Compound	Space group	Method	Remark	Predicted band gap [eV]
Hf₃Co₆C₈	P3̄1m	ML-r2SCAN meta-GGA	-	0.00
DyMo₆Te₈	R3̄	ML-r2SCAN meta-GGA	4f levels left out	0.00